A fitted model's guesses for materials that may not exist:

We ran ML-r2SCAN on crystalline Nb3CuN4 deposited on a-ZrO2 (remark: a learned potential made the glass) and found that its unrelaxed W_sep is 2.00 J/m².
We ran ML-r2SCAN on crystalline Nb3Ru deposited on a-HfSiO4, interfacial oxygen 7 nm⁻² (remark: a learned potential made the glass) and found that its unrelaxed W_sep is 1.71 J/m².
When crystalline Ir3Sc on amorphous HfO2 is calculated with ML-r2SCAN (remark: a learned potential made the glass), the unrelaxed W_sep is 3.55 J/m².
When Ir3Ta deposited on a-HfO2 is calculated with ML-r2SCAN (remark: a learned potential made the glass), the unrelaxed W_sep is 2.60 J/m².